# Learned estimates of DFT results for materials that may not exist (not first-principles results)

Formula	Space group	Method	Valence spin splitting [meV]
monoclinic C$_{12}$H$_{10}$Br$_2$Te$_2$	P2$_1$	ML-r2SCAN+SOC	14.27
Ba2ZnSbAs	Cmc21	ML-r2SCAN+SOC	16.34
monoclinic H$_4$LaO$_{12}$SiSr$_3$V$_3$	Pm	ML-r2SCAN+SOC	0.05
NaInAs	C2/m	ML-r2SCAN+SOC	0.00
rhombohedral In$_4$O$_9$Sr$_3$	R32	ML-r2SCAN+SOC	0.05
monoclinic C$_{20}$H$_{14}$F$_2$	P2$_1$/c	ML-r2SCAN+SOC	0.00
orthorhombic Ag$_2$S$_4$SrTi	I222	ML-r2SCAN+SOC	0.02
Ba3PbHf2O9	P-3m1	ML-r2SCAN+SOC	0.00
cubic Ca$_3$O$_{26}$Se$_3$Ti$_4$W$_2$	F-43m	ML-r2SCAN+SOC	0.01
monoclinic C$_{11}$H$_{14}$Br$_2$O	P2$_1$	ML-r2SCAN+SOC	1.36
triclinic C$_{12}$H$_9$Br$_3$O$_2$S	P-1	ML-r2SCAN+SOC	0.00
triclinic C$_{22}$H$_{46}$N$_6$S$_2$	P-1	ML-r2SCAN+SOC	0.00